Estimated by a model fitted to DFT

{"formula": "silicon", "case": "complex of an Ag atom occupying a Si site and As substituting for Si", "xc": "estimated HSE06", "binding energy of the complex formed via Ag_Si(-1) + As_Si(+1) → Ag_Si–As_Si(0) [eV]": 1.06}
{"formula": "zinc-blende GaAs", "case": "Cl on As's site next to O on As's site", "xc": "surrogate HSE06", "binding energy (positive if they attract) (Cl_As(+2) + O_As(-1) → Cl_As–O_As(+1)) [eV]": 1.24}
{"formula": "hafnon (HfSiO4)", "case": "Br_O-Y_Hf complex", "xc": "ML-HSE06", "complex binding energy, Br_O(+2) + Y_Hf(0) → Br_O–Y_Hf(+2) [eV]": 0.76}
{"formula": "Hf0.5Zr0.5O2 in hafnia's polar orthorhombic form, with Hf and Zr in alternate (001) planes", "case": "substitutional In on the Hf sublattice next to an O vacancy", "xc": "surrogate HSE06", "energy gain upon In_Hf(-1) + v_O(+2) → In_Hf–v_O(+1) [eV]": 0.89}